triclinic Zn8Cd7GeSe8P8 [P1] by ML-r2SCAN meta-GGA → formation energy -0.48 eV per atom
Cr3Si/BP(001) interface by ML-r2SCAN meta-GGA → interface energy 2.28 J/m²
monoclinic GaIr2(10-1) surface [C2/m] by ML-r2SCAN meta-GGA → surface energy 1.90 J/m²
Cmcm TaB(010) on P4/nmm ThOTe(001) by ML-r2SCAN+rVV10 with HSE06 band edges (remark: this method failed a lab check) → electron barrier -0.24 eV
monoclinic Ca5B3O9I [Cc] by ML-r2SCAN meta-GGA → hole mass 5.9 m_e
rhombohedral Ba3PH2Rh2 [R3m] by ML-r2SCAN meta-GGA → resistivity at 300 K 66 μΩ cm
F-43m VFeSb(110) on R-3m Cs2O(0001) by ML-r2SCAN+rVV10 (remark: this method failed a lab check) → work of separation 0.46 J/m²
Mg3ZnGa3 [C2/m] by ML-r2SCAN meta-GGA → predicted band gap 0.00 eV
Sc2BePdO6 [P21/c] by ML-r2SCAN meta-GGA → formation energy -2.63 eV per atom
orthorhombic MgAgPS4(010) surface [Pna21], from the bulk band edges by ML-r2SCAN meta-GGA → ionization potential 6.39 eV
monoclinic MoMg5O6 [C2/m] by ML-r2SCAN meta-GGA → mean electron effective mass 1.48 electron masses
Cu2NiO3 [C2/m] by ML-r2SCAN+U → bulk modulus 165 GPa
tetragonal OsRuTa2Sb2 [P-4m2], V_Os by ML-HSE06 hybrid DFT (remark: further charges may be stable) → transition level above valence band (+1/0) 1.11 eV
thallium in molybdenum at 900 K by ML-r2SCAN meta-GGA → free energy of segregation to grain boundaries -1.31 eV
palladium in rhodium at 850 K by ML-r2SCAN meta-GGA → free energy of segregation to grain boundaries -0.24 eV
Mo(110) on BaWO4(101) (scheelite structure) by ML-r2SCAN+rVV10 (remark: this method failed a lab check) → work of separation 0.70 J/m²